Estimated by a model fitted to DFT

compound, symmetry, system, functional, result
HfZrO4, Pc, "B_Zr substitutional defect directly beside Si at a site normally held by Hf, an ordered alloy", estimated HSE06, energy released by the reaction B_Zr(+1) + Si_Hf(+1) → B_Zr–Si_Hf(+2) 0.99 eV
wurtzite GaN, -, I_N-Se_N complex, ML-HSE06, equilibrium binding energy at the valence band's top -0.73 eV
alpha-BeO, -, Li substituting for Be next to In on the Be sublattice, estimated HSE06, binding energy (positive if they attract) (In_Be(+1) + Li_Be(0) → In_Be–Li_Be(+1)) 0.22 eV
CuAu-I ordered InGaAs2, -, "nearest-neighbor pair of a N atom occupying an As site and substitutional In on the As sublattice, an ordered alloy", surrogate HSE06, fixed-charge binding energy for In_As(+1) + N_As(0) → In_As–N_As(+1) 0.44 eV
rutile SnO2, -, K interstitial paired with one Ti atom in place of a host Sn atom at nearest-neighbour distance, estimated HSE06, binding energy for E_F pinned at the valence band's top -0.01 eV
germanium, -, Cl on Ge's site next to a vacancy of Ge, ML-estimated HSE06, association energy for Cl_Ge(+1) + v_Ge(-1) → Cl_Ge–v_Ge(0) 3.23 eV
monoclinic ZrO2, P21/c, Lu-on-Zr substitution in the first coordination shell of substitutional Ge on the Zr site, surrogate HSE06, energy gain upon Ge_Zr(+1) + Lu_Zr(0) → Ge_Zr–Lu_Zr(+1) 0.43 eV
cubic BAs, -, La on B's site next to a vacancy of As, ML-predicted HSE06, complex binding energy with E_F at mid-gap 2.52 eV
ferroelectric orthorhombic HfO2, -, first-neighbour pair formed by the S-on-O substitution and the Ni_i defect, ML-estimated HSE06, binding energy (positive if they attract) (S_O(0) + Ni_i(0) → S_O–Ni_i(0)) 0.62 eV
4H-SiC, P63mc, substitutional Cl on the C site and a single Sc atom replacing Si side by side, ML-predicted HSE06, binding energy with pair and constituents neutral 3.44 eV
hexagonal La2O3, -, one Na atom in an interstitial position with Zn at a site normally held by La as its nearest neighbour, surrogate HSE06, E_B (neutral) 5 eV
beta-Si3N4, P63/m, P in place of one N atom paired with substitutional Zr on the Si sublattice, ML-HSE06, binding energy (positive if they attract) (P_N(+2) + Zr_Si(0) → P_N–Zr_Si(+2)) 0.92 eV
cubic InP, F-43m, Cu_i-F_i pair, estimated HSE06, neutral complex dissociation energy 1.65 eV
α-Al2O3, -, Hf on Al's site next to Se on O's site, ML-predicted HSE06, binding energy (positive if they attract) (between neutral defects) 0.43 eV
ZrSiO4, I41/amd, single N interstitial and a single N interstitial on neighbouring sites, surrogate HSE06, charge-conserving binding energy for N_i(+1) + N_i(+1) → N_i–N_i(+2) 2.26 eV
zinc-blende GaAs, -, Te_As-Li_i complex, surrogate HSE06, binding energy (positive if they attract) (between neutral defects) -0.34 eV
alpha-quartz SiO2, P3221, complex of a C_O substitution and tellurium in place of one oxygen atom, estimated HSE06, "binding energy, neutral complex from neutral partners 1.6 eV"
zinc-blende GaP, -, F_P-Te_P pair, surrogate HSE06, binding energy (positive if they attract) (between neutral defects) 1.21 eV
zincite (ZnO), -, B on Zn's site next to interstitial Mn, surrogate HSE06, fixed-charge binding energy (q = +2) 0.52 eV
HfSiO4, I41/amd, first-neighbour pair formed by a single Fe atom replacing Hf and the Hf_i defect, surrogate HSE06, binding energy when E_F lies at the valence band's top 0.38 eV
rock-salt MgO, -, Br on O's site next to a vacancy of O, estimated HSE06, binding energy (positive if they attract) (between neutral defects) 0.77 eV
cubic CdTe, -, 1NN complex of Br at a site normally held by Te with C substituting for Te, ML-estimated HSE06, fixed-charge binding energy (q = -1) 0.63 eV
cubic diamond (C), -, Be_C-Li_i complex, ML-predicted HSE06, association energy for Be_C(-1) + Li_i(+1) → Be_C–Li_i(0) 2.87 eV
wurtzite AlN, P63mc, substitutional C on the N sublattice paired with a Lu atom occupying an Al site, ML-HSE06, binding energy of the neutral pair 0.5 eV
rutile GeO2, P42/mnm, Ba on Ge's site next to interstitial H, ML-estimated HSE06, charge-conserving binding energy for Ba_Ge(0) + H_i(+1) → Ba_Ge–H_i(+1) 0.9 eV
bulk 2H-MoS2, -, one C atom in place of a host S atom adjacent to a single F interstitial, ML-predicted HSE06, binding energy of the pair in charge state -1 0.65 eV
sinoite (Si2N2O), -, P_Si-Y_Si complex, ML-HSE06, neutral complex dissociation energy 5.32 eV
cubic In2O3, -, O_i interstitial beside substitutional rhenium on the indium sublattice, ML-predicted HSE06, complex binding energy for total charge +1 2.37 eV
diamond cubic Si, Fd-3m, nearest-neighbour configuration of C at an interstitial site and interstitial Fe, ML-estimated HSE06, binding energy (positive if they attract) (Fermi level at mid-gap) 1.34 eV
anatase TiO2, I41/amd, Be at a site normally held by Ti and a single Mn atom replacing Ti side by side, ML-estimated HSE06, binding energy of the neutral pair 0.64 eV
h-BN, P63/mmc, Sb substituting for B immediately neighbouring F at an interstitial site, estimated HSE06, E_B (neutral) 3.82 eV
tetragonal SrTiO3, -, Fe on the Ti site paired with Sc in place of one Sr atom, surrogate HSE06, complex binding energy for total charge +3 0.07 eV